ML estimates for known or invented materials

SrCaHf3PtO10 (I-42m) was studied in ML-r²SCAN, where its hole effective mass equals 2.94 mₑ. Within ML-r²SCAN, the (100) surface plane of Ca1 Nb2 O8 Si1 (#71) is found to have an IP of 7.26 eV. H in an interstitial position (H_i) in majindeite (Mg2Mo3O8) was studied in ML-HSE06 (remark: further charges may be stable), where its (0/+1) donor level above the valence band equals 1.71 eV. Within ML-HSE06+D3, B2 O1 S1 Se1 (#12) is found to have an optical permittivity ε_opt of 4.25. Within ML-r²SCAN, B2 Mn5 Ti2 V1 (#127) is found to have a bulk resistivity at room temperature of 45.4 μΩ-cm. La3Se4 (I-43d) was studied in ML-r²SCAN, quasi-harmonic to first order, where its mean linear thermal expansion coefficient at room temperature from r2SCAN equals 17.2 ppm/°C. In0.625Al0.125Ga0.25As/In0.5Al0.5As on InP(001) was studied in ML-HSE06+SOC (remark: this method failed a lab check), where its ΔE_v (In0.625Al0.125Ga0.25As relative to In0.5Al0.5As) equals 0.23 eV. The (015) surface plane of In3 S1 Sb1 (#62) was studied in ML-r²SCAN+rVV10, where its work function φ equals 4.23 eV. Interstitial K diffusion in potassium bismuth tungstate (KBiW2O8) (#12) (ion charge: 1, path: the easiest) was studied in ML-HSE06 on a learned potential's paths, where its E_m equals 0.76 eV. the CaAl2/6H-SiC(0001) contact was studied in ML-r²SCAN, where its interfacial energy σ equals 1.47 J m⁻². Within ML-HSE06+SOC, In0.3125Ga0.6875As0.4375P0.5625/Ge (substrate: Ge(001)) (remark: this method failed a lab check) is found to have a ΔE_v (In0.3125Ga0.6875As0.4375P0.5625 relative to Ge) of -0.72 eV. Bi16 Cu1 Ga31 P16 (#5) was studied in ML-r²SCAN+rVV10, where its predicted energy gap equals 0.00 eV. Within ML-r²SCAN, Mn6CoOs3 (Cmcm) is found to have a compression modulus of 174 GPa. C13H14O3 (P-1) was studied in ML-r²SCAN+rVV10, where its effective mass of electrons equals 7.3 mₑ. Within ML-HSE06, on the structure from r²SCAN, H15C13N7O7 (#19) is found to have a HSE06 electronic dielectric constant of 2.70. A Si-for-O substitution (Si_O) in scandia (Sc2O3) (#206) was studied in ML-r²SCAN with HSE06 band edges (remark: further charges may be stable), where its (0/+1) donor level above the valence band equals 3.61 eV.